ML-r²SCAN gives Mg2TeS (space group I-42d) an optical permittivity ε_opt of 4.51.
ML-r²SCAN+U and HSE06 predicts that Sr₃TeO₆ (strontium orthotellurate) (space group R3) has an optical permittivity ε_opt of 3.21.
ML-r²SCAN predicts that Y₄CaBaO₈ (space group Pmc2₁) has an electronic dielectric permittivity ε_el (r2SCAN meta-GGA) of 3.94.
ML-HSE predicts that Al2AsP (space group I-42d) has an optical permittivity ε_opt of 7.70.
ML-r²SCANh predicts that LaAcB₂O₆ (space group C2/c) has an optical permittivity ε_opt of 3.25.
ML-r²SCAN gives BaMg(CO₃)₂ (barium magnesium carbonate) (space group R-3c) an optical permittivity ε_opt of 2.70.
ML-r²SCAN gives HfAl₂BeN₄ (space group Pc) an electronic dielectric permittivity ε_el (r2SCAN meta-GGA) of 5.08.
ML-HSE06, on the structure from r²SCAN+D4 predicts that PoSe₂ (space group R-3m) has a HSE06 electronic dielectric constant of 15.1.
ML-r²SCAN predicts that Y₂Ca₃Sb₄ (space group P4₁) has an optical permittivity ε_opt of 12.8.
ML-r²SCAN gives Hf₃Tl₂TePb₃O₁₂ (space group C2/m) an optical permittivity ε_opt of 5.32.
ML-r²SCAN and PBEsol predicts that NdO₃ (space group Cmcm) has an optical permittivity ε_opt of 8.1.
ML-HSE06, on the structure from r²SCAN+U+rVV10 predicts that B₃CrO₇ (space group Cmcm) has an optical permittivity ε_opt of 4.65.
ML-r²SCAN and r²SCAN+rVV10 predicts that BaLaAuSSe2 (space group Cmcm) has an optical permittivity ε_opt of 6.91.
ML-HSE gives Nd3Y2Ta5O20 (space group P-6) an optical permittivity ε_opt of 4.38.
ML-r²SCAN+U and HSE06 gives KAg(MoO₄)₂·H₂O (space group P2₁/m) an optical permittivity ε_opt of 3.52.
ML-r²SCAN gives LaCeO3 (space group P-1) an electronic dielectric permittivity ε_el (r2SCAN meta-GGA) of 4.75.